Surrogate-model predictions

1. Im-3m Mo(110) on Fm-3m Na2Se(111): surrogate r²SCAN+rVV10 (remark: this method failed a lab check: work of separation) work of separation 0.6 J/m²
2. Pnma PdSi(011) on P4/mmm MnGa(001): surrogate r²SCAN+rVV10 work of separation 3.1 J/m²
3. Cmcm CaTi2O4(001) on I-42d CuBS2(103): surrogate r²SCAN+rVV10 (remark: this method failed a lab check: work of separation) work of separation 1.7 J/m²
4. interface between Li (110) and Si-terminated CoSi (111) (FeSi structure): surrogate r²SCAN+rVV10 (remark: this method has passed no lab check, and failed one on pairs that react) work of separation 2.6 J/m²
5. cubic PbSe (100) with a CrB-type TaB (010) overlayer: surrogate r²SCAN+rVV10 (remark: this method failed a lab check: work of separation) work of separation 2.6 J/m²
6. P-3m1 TiTe2(0001) on P63/mmc Pt2Si3(0001): surrogate r²SCAN+rVV10 work of separation 1.4 J/m²
7. 3C-Ag (100) with a L12 Ni$_3$Si (111) overlayer: surrogate r²SCAN+rVV10 work of separation 2.6 J/m²
8. I-42m Cu2HgSiTe4(103) on Immm Li2PdO2(001): surrogate r²SCAN+rVV10 work of separation 0.4 J/m²
9. Fm-3m PrN(100) on P-31m SrSb2O6(10-12): surrogate r²SCAN+rVV10 work of separation 1.6 J/m²
10. trigonal SrSb$_2$O$_6$ (10$\bar{1}$1) with an orthorhombic Pt$_3$Ge$_2$ (100) overlayer: surrogate r²SCAN+rVV10 (remark: this method failed a lab check: work of separation) work of separation 1.3 J/m²
11. inverse perovskite K$_3$AuO (110) with a monoclinic Pd$_7$Se$_2$ (10$\bar{1}$) overlayer: surrogate r²SCAN+rVV10 (remark: this method failed a lab check: work of separation) work of separation 1 J/m²
12. Pm-3m YAg(100) on Cmc21 Gd3GaO6(110): surrogate r²SCAN+rVV10 (remark: this method failed a lab check: work of separation) work of separation 2.2 J/m²
13. orthorhombic NbB (111) with a body-centered cubic Na (110) overlayer: surrogate r²SCAN+rVV10 work of separation 1.3 J/m²
14. tetragonal AgInSe$_2$ (110) with an orthorhombic CrB (010) overlayer: surrogate r²SCAN+rVV10 (remark: this method failed a lab check: work of separation) work of separation 2.2 J/m²
15. ε-Cu15Si4(100)/cubic thallium hexachloroplatinate (100) junction: surrogate r²SCAN+rVV10 (remark: this method failed a lab check: work of separation) work of separation 0.6 J/m²
16. tetragonal Pt$_2$Si (101) with a cubic BaNbO$_3$ (100) overlayer: surrogate r²SCAN+rVV10 work of separation 1.8 J/m²
17. rhombohedral LaAlO$_3$ (11$\bar{2}$0) with an orthorhombic Pd$_3$B (001) overlayer: surrogate r²SCAN+rVV10 (remark: this method failed a lab check: work of separation) work of separation 1.9 J/m²
18. P42/nmc Nb4O5(101) on I222 Ag2BaSnS4(010): surrogate r²SCAN+rVV10 (remark: this method failed a lab check: work of separation) work of separation 1.9 J/m²
19. tetragonal BaTiO$_3$ (110) with a rhombohedral KErS$_2$ (10$\bar{1}$4) overlayer: surrogate r²SCAN+rVV10 work of separation 0.8 J/m²
20. interface between Ag (111) and CaTiO$_3$ (001) (orthorhombic perovskite structure): surrogate r²SCAN+rVV10 (remark: this method failed a lab check: a work of adhesion's change between two substrates) work of separation 0.7 J/m²
21. α-Co$_2$Si (001) with a MgCu2-type YNi$_2$ (110) overlayer: surrogate r²SCAN+rVV10 work of separation 4.6 J/m²
22. Pd(111) on YVO4(110) (zircon structure): surrogate r²SCAN+rVV10 (remark: this method failed a lab check: a work of adhesion's change between two substrates) work of separation 0.9 J/m²
23. cubic LaAlO$_3$ (110) with a hexagonal TaB$_2$ (0001) overlayer: surrogate r²SCAN+rVV10 (remark: this method failed a lab check: work of separation) work of separation 2.2 J/m²
24. tetragonal Mo$_2$N (100) with a trigonal Ag$_2$F (10$\bar{1}$0) overlayer: surrogate r²SCAN+rVV10 work of separation 2.1 J/m²
25. orthorhombic RuAs$_2$ (010) with a cubic CoSi (111) overlayer: surrogate r²SCAN+rVV10 (remark: this method failed a lab check: work of separation) work of separation 3 J/m²
26. orthorhombic LaGaO$_3$ (100) with a rhombohedral LaAlO$_3$ (10$\bar{1}$4) overlayer: surrogate r²SCAN+rVV10 work of separation 3.4 J/m²
27. cubic InP (110) with a monoclinic ZrTe$_3$ (001) overlayer: surrogate r²SCAN+rVV10 (remark: this method failed a lab check: work of separation) work of separation 0.4 J/m²
28. NaCl-type NaI (110) with an AlB2-type YbSi$_2$ (10$\bar{1}$1) overlayer: surrogate r²SCAN+rVV10 (remark: this method failed a lab check: work of separation) work of separation 0.4 J/m²
29. interface between Mg (0001) and VN (001) (rock salt structure): surrogate r²SCAN+rVV10 (remark: this method has passed no lab check, and failed one on pairs that react) work of separation 1.5 J/m²
30. hexagonal TaSi$_2$ (10$\bar{1}$0) with an orthorhombic ScSi (001) overlayer: surrogate r²SCAN+rVV10 work of separation 2.8 J/m²
31. orthorhombic PtGe$_2$ (110) with a cubic LaSn$_3$ (110) overlayer: surrogate r²SCAN+rVV10 work of separation 1.4 J/m²
32. cubic Cs$_2$PbCl$_6$ (100) with a monoclinic TaSb$_2$ (20$\bar{1}$) overlayer: surrogate r²SCAN+rVV10 (remark: this method failed a lab check: work of separation) work of separation 0.2 J/m²